Estimated by a model fitted to DFT

ML-predicted HSE06 gives Na replacing a Hf atom beside substitutional Hf on the O sublattice in baddeleyite-type HfO2 (remark: shallow levels aren't counted) a +3/+1 ionization level above the VBM of 2.56 eV. ML-estimated HSE06 gives Si on Sn's site next to interstitial Cl in rutile SnO2 (remark: shallow levels aren't counted) a transition level for +3/+2 relative to the VBM of 0.17 eV. surrogate HSE06 gives a complex of Cu at a Ga site and a Be_i interstitial in wurtzite GaN (remark: shallow levels aren't counted) a ε(+1/0) − E_V of 0.57 eV. surrogate HSE06 predicts that a nearest-neighbor pair of a F_i interstitial and a Ge atom occupying an Al site in theta-Al2O3 (remark: shallow levels aren't counted) has a +1/0 level relative to the VBM of 0.75 eV. estimated HSE06 gives the Ni_i-O_i complex in 4H-SiC (remark: shallow levels aren't counted) a +1/0 charge-state transition energy above the VBM of 1.07 eV. estimated HSE06 gives the first-neighbour pair formed by P substituting for Si and Sn on the Si sublattice in β-Si3N4 (remark: shallow levels aren't counted) a +1/-1 level relative to the VBM of 3.58 eV. ML-HSE06 gives a cadmium atom occupying a zirconium site paired with silicon in place of one hafnium atom in HfZrO4 in Pc (an ordered alloy) (remark: shallow levels aren't counted) a ε(-2/-4) − E_V of 5.3 eV. ML-HSE06 predicts that a nearest-neighbor pair of a Be atom at an interstitial site and a Mg_Si substitution in low quartz (SiO2) (remark: shallow levels aren't counted) has a thermodynamic -1/-2 level above the valence band of 6.65 eV. ML-HSE06 gives W on Al's site next to interstitial H in wurtzite AlN (remark: shallow levels aren't counted) a transition level for +1/0 relative to the VBM of 3.22 eV. surrogate HSE06 predicts that As on Te's site next to F on Te's site in zinc-blende CdTe (remark: shallow levels aren't counted) has a (+2/0) level measured from the valence band maximum of 0.07 eV. ML-HSE06 predicts that La substituting for Zr as a nearest neighbour of Fe occupying one Zr site in monoclinic ZrO2 in P21/c (remark: shallow levels aren't counted) has a (-2/-3) level measured from the valence band maximum of 3.61 eV. ML-HSE06 predicts that Ge replacing a La atom next to a Se atom occupying an O site in rhombohedral LaAlO3 (remark: shallow levels aren't counted) has a -1/-3 level, VBM-referenced of 4.92 eV.